Output of a DFT surrogate for known or invented materials (not first-principles results).

When Si–La–Ba–O glass (22.2 at.% Si, 10.2 at.% La, 4 at.% Ba and 63.6 at.% O) is calculated with ML-r2SCAN (remark: a learned potential made the glass), the static dielectric constant is 10.5.

We ran ML-r2SCAN on GeAsS glass (atomic ratio Ge:As:S = 30:29:41) (remark: a learned potential made the glass) and found that its static dielectric constant is 11.9.

We ran ML-r2SCAN on Hf–Zr–Al–Mg–O glass (14.6 at.% Hf, 9.6 at.% Zr, 9.3 at.% Al, 2.1 at.% Mg and 64.4 at.% O) (remark: a learned potential made the glass) and found that its static dielectric constant is 17.6.

When Ga–Nb–Sc–Zr–O glass (27.5 at.% Ga, 4.9 at.% Nb, 3.8 at.% Sc, 1.5 at.% Zr and 62.3 at.% O) is calculated with ML-r2SCAN (remark: a learned potential made the glass), the static dielectric constant is 13.8.

We ran ML-r2SCAN on FeTeSe glass (atomic ratio Fe:Te:Se = 8:47:45) (remark: a learned potential made the glass) and found that its static dielectric constant is 23.8.

When W–Ba–Nb–O glass (17.1 at.% W, 11.5 at.% Ba, 2.5 at.% Nb and 68.9 at.% O) is calculated with ML-r2SCAN (remark: a learned potential made the glass), the static dielectric constant is 10.8.

When Si–B–Al–Sr–O–N glass (28 at.% Si, 5.1 at.% B, 3.2 at.% Al, 3.2 at.% Sr, 38.1 at.% O and 22.4 at.% N) is calculated with ML-r2SCAN (remark: a learned potential made the glass), the static dielectric constant is 6.43.

We ran ML-r2SCAN on amorphous P35Al24Zn22Co19 oxide (remark: a learned potential made the glass) and found that its static dielectric constant is 7.41.

We ran ML-r2SCAN on Zn–Sn–Al–O glass (33 at.% Zn, 9.8 at.% Sn, 1.8 at.% Al and 55.4 at.% O) (remark: a learned potential made the glass) and found that its static dielectric constant is 13.6.

We ran ML-r2SCAN on Ta–Ti–Hf–O glass (19.8 at.% Ta, 6 at.% Ti, 4.2 at.% Hf and 70 at.% O) (remark: a learned potential made the glass) and found that its static dielectric constant is 20.1.

We ran ML-r2SCAN on Mg–Al–Na–Ba–O glass (22.1 at.% Mg, 11.8 at.% Al, 8.4 at.% Na, 6.9 at.% Ba and 50.9 at.% O) (remark: a learned potential made the glass) and found that its static dielectric constant is 10.2.

When Al–Y–O glass (36.8 at.% Al, 3.2 at.% Y and 60 at.% O) is calculated with ML-r2SCAN (remark: a learned potential made the glass), the static dielectric constant is 9.3.

When In–Sn–Zn–Ge–O glass (13.7 at.% In, 12.9 at.% Sn, 10.6 at.% Zn, 2 at.% Ge and 60.9 at.% O) is calculated with ML-r2SCAN (remark: a learned potential made the glass), the static dielectric constant is 15.0.

When Zn–Ga–W–O glass (24.9 at.% Zn, 14.6 at.% Ga, 3.4 at.% W and 57.1 at.% O) is calculated with ML-r2SCAN (remark: a learned potential made the glass), the static dielectric constant is 13.0.

We ran ML-r2SCAN on amorphous Ba48Pb44Bi8 oxide (remark: a learned potential made the glass) and found that its static dielectric constant is 15.3.

When Si–Zr–Mg–O glass (21.4 at.% Si, 8.4 at.% Zr, 5.3 at.% Mg and 64.9 at.% O) is calculated with ML-r2SCAN (remark: a learned potential made the glass), the static dielectric constant is 7.7.

We ran ML-r2SCAN on Si–P–Ca–O–N glass (29.2 at.% Si, 7.8 at.% P, 4.1 at.% Ca, 13 at.% O and 46 at.% N) (remark: a learned potential made the glass) and found that its static dielectric constant is 8.7.

We ran ML-r2SCAN on amorphous Ge29In16Se55 (remark: a learned potential made the glass) and found that its static dielectric constant is 20.0.

When amorphous Ga51As49 oxide is calculated with ML-r2SCAN (remark: a learned potential made the glass), the static dielectric constant is 9.1.

When Hf–Si–Ge–Ti–O glass (20 at.% Hf, 7.3 at.% Si, 4.3 at.% Ge, 1.7 at.% Ti and 66.7 at.% O) is calculated with ML-r2SCAN (remark: a learned potential made the glass), the static dielectric constant is 12.9.

We ran ML-r2SCAN on B–Ta–O glass (24.6 at.% B, 11 at.% Ta and 64.4 at.% O) (remark: a learned potential made the glass) and found that its static dielectric constant is 7.9.

We ran ML-r2SCAN on Al–La–Si–O glass (26.6 at.% Al, 7.8 at.% La, 4.7 at.% Si and 60.9 at.% O) (remark: a learned potential made the glass) and found that its static dielectric constant is 11.2.

When GeAsTeSe glass (atomic ratio Ge:As:Te:Se = 24:4:45:27) is calculated with ML-r2SCAN (remark: a learned potential made the glass), the static dielectric constant is 17.1.

We ran ML-r2SCAN on InSiSe glass (atomic ratio In:Si:Se = 10:23:67) (remark: a learned potential made the glass) and found that its static dielectric constant is 8.0.